Machine-learning estimates, not calculations

Within surrogate r2SCAN+rVV10, Pnma ZrGe(001) on Pnma NiSi(001) is found to have an ideal work of separation of 2.42 J/m2.
Within surrogate r2SCAN+rVV10, perovskite GdGaO<sub>3</sub>(001) deposited on hexagonal LiO(11-20) is found to have an ideal work of separation of 2.14 J/m2.
hcp Er(0001) deposited on cubic Li<sub>2</sub>S(111) was studied in surrogate r2SCAN+rVV10 (remark: this method failed a lab check: work of separation), where its ideal work of separation equals 0.84 J/m2.
Within surrogate r2SCAN+rVV10, orthorhombic MgB<sub>4</sub>(100) deposited on zinc-blende ZnTe(111)B is found to have an ideal work of separation of 0.81 J/m2.